Formula, Space group, Case, Theory, Result
YCuTe2, P-3m1, at 300 K, ML-r2SCAN, κ_L (isotopically pure) 2.54 W/mK
FeP3O9, Cc, at 300 K, ML-r2SCAN, κ_L (isotopically pure) 1.96 W/mK
BeZnS2, "Pna2_1, #33", -, ML-r2SCAN, direction-averaged phonon thermal conductivity of the isotopically pure crystal at room temperature from the Boltzmann transport equation with r2SCAN 19.4 W/mK
ScSbS3, "Pnma, #62", at 300 K, ML-r²SCAN+rVV10, κ_L (isotopically pure) 2.68 W/mK
InBiBa4O8, "C2/c, #15", at 300 K, ML-r2SCAN, κ_L (isotopically pure) 1.78 W/mK
Y2GeO5 (yttrium oxyorthogermanate), "P2/m, #10", temperature: 300, ML-r2SCAN, direction-averaged phonon thermal conductivity of the isotopically pure crystal at room temperature from the Boltzmann transport equation with r2SCAN 4.6 W/mK
Fe2Mg7O9, "C2/m, #12", at 300 K, ML-r²SCAN+U, κ_L (isotopically pure) 16.6 W/mK
Sn2Sr3P4Se, "Cmc2_1, #36", -, ML-r²SCAN+rVV10, direction-averaged phonon thermal conductivity of the isotopically pure crystal at room temperature from the Boltzmann transport equation with r2SCAN 1.63 W/mK
As4S5, P21/m, at 300 K, ML-r2SCAN, κ_L (isotopically pure) 1.52 W/mK
Sc2O2Te, "P-3m1, #164", temperature: 300, ML-r2SCAN, direction-averaged phonon thermal conductivity of the isotopically pure crystal at room temperature from the Boltzmann transport equation with r2SCAN 7.7 W/mK
SbAs2P3, "C222, #21", at 300 K, ML-r²SCAN+rVV10, κ_L (isotopically pure) 7.0 W/mK
Al2CS, "R-3m, #166", at 300 K, ML-r2SCAN, κ_L (isotopically pure) 66 W/mK
Hf3ScF15, "R-3c, #167", at 300 K, ML-r2SCAN, κ_L (isotopically pure) 2.57 W/mK
ZnMg7O8, "P4/mmm, #123", at 300 K, ML-r²SCAN+U, κ_L (isotopically pure) 25.3 W/mK
CuRa4AsS3, "Pnnm, #58", temperature: 300, ML-r2SCAN, direction-averaged phonon thermal conductivity of the isotopically pure crystal at room temperature from the Boltzmann transport equation with r2SCAN 1.42 W/mK
HfSiPd2F16, P2/c, at 300 K, ML-r²SCAN+rVV10, κ_L (isotopically pure) 1.63 W/mK
Rb2SiAs2, Ibam, at 300 K, ML-r²SCAN+rVV10, κ_L (isotopically pure) 1.53 W/mK
Ag3Fe(CN)6 (silver ferricyanide), "P-31m, #162", at 300 K, ML-r²SCAN+rVV10, κ_L (isotopically pure) 1.40 W/mK
TaScTh4Ca4S11O4, "P-1, #2", -, ML-r2SCAN, direction-averaged phonon thermal conductivity of the isotopically pure crystal at room temperature from the Boltzmann transport equation with r2SCAN 2.06 W/mK
BiSnCs, "Imm2, #44", temperature: 300, ML-r2SCAN, direction-averaged phonon thermal conductivity of the isotopically pure crystal at room temperature from the Boltzmann transport equation with r2SCAN 0.240 W/mK
AlBeKNP, "Imm2, #44", temperature: 300, ML-r²SCAN+rVV10, direction-averaged phonon thermal conductivity of the isotopically pure crystal at room temperature from the Boltzmann transport equation with r2SCAN 11.2 W/mK
PbSb2Nb2O9, Cmc21, at 300 K, ML-r2SCAN, κ_L (isotopically pure) 1.29 W/mK
SrGe3S4, "Pm, #6", at 300 K, ML-r²SCAN+rVV10, κ_L (isotopically pure) 1.98 W/mK
MoPbCaO6, "P312, #149", at 300 K, ML-r²SCAN+U, κ_L (isotopically pure) 3.4 W/mK